* Zn$_{2}$SnSe$_{4}$ [I$\bar{4}$2m], (112) slab: an ML model of the study of adsorption in HSE06 (starting from r²SCAN+rVV10's structures) CO adsorption energy (HSE06) -0.4 eV
* IrAl$_{3}$ [Pm$\bar{3}$m], (111) slab: ML-RPBE RPBE-calculated hydrogen adsorption energy ΔE_H* -0.1 eV
* MnTa4S8 [P63/mmc], (10-10) surface: an ML model of the study of adsorption in HSE06+D4 (starting from r²SCAN's structures) ΔE_H* (HSE06+D4) -1.0 eV
* BaTm$_{2}$Te$_{4}$ [P2/m], (001) slab: ML-RPBE RPBE-calculated oxygen adsorption energy ΔE_O* 0.8 eV
* NdScNi [Pnma], (110) surface: ML-RPBE RPBE-calculated oxygen adsorption energy ΔE_O* -2.9 eV
* CaCo$_{3}$P$_{2}$ [C2/m], (401) slab: an ML model of the study of adsorption in HSE06+D4 (starting from r²SCAN's structures) ΔE_H* (HSE06+D4) -1.0 eV
* Fe(SCN)$_{2}$ [C2/m], (001) slab: an ML model of the study of adsorption in HSE06 (starting from r²SCAN+rVV10's structures) CO adsorption energy (HSE06) 0.0 eV
* ZrCu$_{6}$Si$_{2}$ [P4/mmm], (112) slab: ML-DFT (r2SCAN) energy of chlorine adsorption with the regularized-restored SCAN (r²SCAN) functional -1.8 eV
* Cu$_{5}$O [C2/m], (001) slab: ML-DFT (r2SCAN) energy of hydrogen adsorption with the regularized-restored SCAN (r²SCAN) functional -0.3 eV
* PdAg$_{8}$Au$_{3}$ [P2/m], (12$\bar{1}$) slab: ML-RPBE RPBE-calculated hydrogen adsorption energy ΔE_H* 0.0 eV
* Ni$_{2}$NbAl [Fm$\bar{3}$m], (110) slab: ML-RPBE RPBE E$_{ad}$(CO) -2.0 eV
* La$_{11}$Se$_{8}$S$_{8}$ [P$\bar{4}$], (001) slab: an ML model of the study of adsorption in HSE06 (starting from r²SCAN's structures) DFT-HSE06 adsorption energy of atomic nitrogen 0.0 eV
* ZrTi3N3 [R3m], (01-15) surface: ML-RPBE RPBE-calculated sulfur adsorption energy ΔE_S* -3.3 eV
* Ni$_{3}$HfO$_{5}$ [Cmcm], (130) slab: ML-DFT (r2SCAN) energy of fluorine adsorption with the regularized-restored SCAN (r²SCAN) functional -0.1 eV
* AuCoNi [Imma], (100) surface: ML-RPBE RPBE-calculated hydrogen adsorption energy ΔE_H* -0.2 eV
* Rh$_{6}$In$_{5}$Ga [Cmmm], (201) slab: an ML model of the study of adsorption in HSE06 (starting from r²SCAN's structures) DFT-HSE06 adsorption energy of atomic hydrogen -0.5 eV